Calculated results with some random noise added

Within approximate r2SCAN, mobile interstitial C [-2] in SnO (tetragonal) (remark: In r2SCAN a form with the displaced host atom further from the guest, or the host further rearranged, lies up to 0.8 eV below the lowest compact form) is found to have a hopping barrier for long-range diffusion (within the (0 0 1) plane) of 1.57 eV. Interstitial Al diffusion in BN [P63/mmc] (hexagonal, charge +3) was studied in approximate r2SCAN, where its migration barrier (within the (0 0 1) plane) equals 0.39 eV.